amorphous SiO2/HfO2 with an oxide layer of 75% Ge and 25% Sm by ML-r2SCAN meta-GGA (remark: a learned potential made the glass; this method failed a lab check; the HfO2 is largely crystalline) -> gate threshold voltage shift -0.169 V
amorphous SiO2/HfO2 with an oxide layer of 75% Bi and 25% Nb by ML-r2SCAN meta-GGA (remark: a learned potential made the glass; this method failed a lab check; the HfO2 is largely crystalline) -> gate threshold voltage shift -0.576 V
(Mg,Gd)Ox-inserted amorphous SiO2/HfO2 (inserted cations: 75% Mg, 25% Gd) by ML-r2SCAN meta-GGA (remark: a learned potential made the glass; this method failed a lab check; the HfO2 is largely crystalline) -> gate threshold voltage shift -0.375 V
a-SiO2/RaO_x/a-HfO2 (3.6×10¹⁴ Ra atoms/cm² in the interlayer) by ML-r2SCAN meta-GGA (remark: a learned potential made the glass; this method failed a lab check; the HfO2 is largely crystalline) -> gate threshold voltage shift -1.120 V
amorphous SiO2/HfO2 with an oxide layer of 50% Gd and 50% W by ML-r2SCAN meta-GGA (remark: a learned potential made the glass; this method failed a lab check; the HfO2 is largely crystalline) -> gate threshold voltage shift -0.251 V
(Mg,Li)Ox-inserted amorphous SiO2/HfO2 (inserted cations: 50% Mg, 50% Li) by ML-r2SCAN meta-GGA (remark: a learned potential made the glass; this method failed a lab check; the HfO2 is largely crystalline) -> gate threshold voltage shift -0.648 V
(Ra,Rb)Ox-inserted amorphous SiO2/HfO2 (inserted cations: 75% Ra, 25% Rb) by ML-r2SCAN meta-GGA (remark: a learned potential made the glass; this method failed a lab check; the HfO2 is largely crystalline) -> gate threshold voltage shift -1.473 V
(W,Sr)Ox-inserted amorphous SiO2/HfO2 (inserted cations: 50% W, 50% Sr) by ML-r2SCAN meta-GGA (remark: a learned potential made the glass; this method failed a lab check; the HfO2 is largely crystalline) -> gate threshold voltage shift -0.669 V
amorphous SiO2/HfO2 with an oxide layer of 75% Mo and 25% Ge by ML-r2SCAN meta-GGA (remark: a learned potential made the glass; this method failed a lab check; the HfO2 is largely crystalline) -> gate threshold voltage shift -0.200 V
(Mo,Hg)Ox-inserted amorphous SiO2/HfO2 (inserted cations: 75% Mo, 25% Hg) by ML-r2SCAN meta-GGA (remark: a learned potential made the glass; this method failed a lab check; the HfO2 is largely crystalline) -> gate threshold voltage shift -0.533 V
(Ac,In)Ox-inserted amorphous SiO2/HfO2 (inserted cations: 75% Ac, 25% In) by ML-r2SCAN meta-GGA (remark: a learned potential made the glass; this method failed a lab check; the HfO2 is largely crystalline) -> gate threshold voltage shift -0.548 V
(Sc,Li)Ox-inserted amorphous SiO2/HfO2 (inserted cations: 75% Sc, 25% Li) by ML-r2SCAN meta-GGA (remark: a learned potential made the glass; this method failed a lab check; the HfO2 is largely crystalline) -> gate threshold voltage shift -0.406 V
RbO_x-inserted amorphous SiO2/HfO2 by ML-r2SCAN meta-GGA (remark: a learned potential made the glass; this method failed a lab check; the HfO2 is largely crystalline) -> gate threshold voltage shift -2.192 V
amorphous SiO2/HfO2 with an oxide layer of 75% B and 25% Lu by ML-r2SCAN meta-GGA (remark: a learned potential made the glass; this method failed a lab check; the HfO2 is largely crystalline) -> gate threshold voltage shift -0.185 V
(Ce,Ti)Ox-inserted amorphous SiO2/HfO2 (inserted cations: 75% Ce, 25% Ti) by ML-r2SCAN meta-GGA (remark: a learned potential made the glass; this method failed a lab check; the HfO2 is largely crystalline) -> gate threshold voltage shift -0.449 V
a-SiO2/(Eu,Yb)Ox/a-HfO2 (interlayer with Eu:Yb = 50:50 and 3.6×10¹⁴ cations cm⁻²) by ML-r2SCAN meta-GGA (remark: a learned potential made the glass; this method failed a lab check; the HfO2 is largely crystalline) -> gate threshold voltage shift -0.343 V